Machine-learning estimates, not calculations

According to ML-estimated r2SCAN+rVV10, TiAl(101) on Mg-ended KMgF3(001) (cubic perovskite structure) (remark: this method failed a lab check: a work of adhesion's change between two substrates) has an ideal work of separation of 0.7 J/m2.
At the ML-estimated r2SCAN+rVV10 level, Ga(001) [Cmce] on CrSBr(001) [Pmmn] (remark: this method failed a lab check: work of separation) shows an ideal work of separation of 0.3 J/m2.
According to ML-estimated r2SCAN+rVV10, HoMg(100) [Pm-3m] on Ba3GeO(010) [Pnma] (remark: this method failed a lab check: work of separation) has an ideal work of separation of 1.4 J/m2.
According to ML-estimated r2SCAN+rVV10, Ta4N5(001) [I4/m] on KCl(100) [Fm-3m] (remark: this method failed a lab check: work of separation) has an ideal work of separation of 0.6 J/m2.
According to ML-estimated r2SCAN+rVV10, AlN(11-20) [P63mc] on LaAlO3(110) [Pm-3m] has an ideal work of separation of 2.4 J/m2.
At the ML-estimated r2SCAN+rVV10 level, P63/mmc Zr3Al3C5(0001) on P63/mcm Y5Si3(0001) shows an ideal work of separation of 2.5 J/m2.
At the ML-estimated r2SCAN+rVV10 level, LuPd(100) [Pm-3m] on K2Se3(010) [Cmc21] (remark: this method failed a lab check: work of separation) shows an ideal work of separation of 3.3 J/m2.
According to ML-estimated r2SCAN+rVV10, the Pt(111)/HfN(110) interface (remark: this method has passed no lab check, and failed one on pairs that react) has an ideal work of separation of 4.4 J/m2.
At the ML-estimated r2SCAN+rVV10 level, BaAg2(011) [Imma] on AlNbO4(110) [C2/m] (remark: this method failed a lab check: work of separation) shows an ideal work of separation of 1 J/m2.
According to ML-estimated r2SCAN+rVV10, TlSbTe2(10-14) [R-3m] on SnF4(001) [I4/mmm] has an ideal work of separation of 0.3 J/m2.
At the ML-estimated r2SCAN+rVV10 level, ZrTe(11-20) [P-6m2] on MgAg(100) [Pm-3m] shows an ideal work of separation of 1.4 J/m2.
At the ML-estimated r2SCAN+rVV10 level, Pm-3m ErMg(100) on C2/m CuAl(001) shows an ideal work of separation of 3.2 J/m2.
At the ML-estimated r2SCAN+rVV10 level, DyH2(110) [Fm-3m] on TaB(001) [Cmcm] shows an ideal work of separation of 2.6 J/m2.
According to ML-estimated r2SCAN+rVV10, LiPb(11-20) [R-3m] on MgNb2O6(010) [Pbcn] (remark: this method failed a lab check: work of separation) has an ideal work of separation of 1.2 J/m2.
At the ML-estimated r2SCAN+rVV10 level, HfC(100) [Fm-3m] on MgO(100) [Fm-3m] (remark: this method failed a lab check: work of separation) shows an ideal work of separation of 0.7 J/m2.
At the ML-estimated r2SCAN+rVV10 level, Fm-3m Rh(110) on I4/mcm TiSb2(101) shows an ideal work of separation of 3.8 J/m2.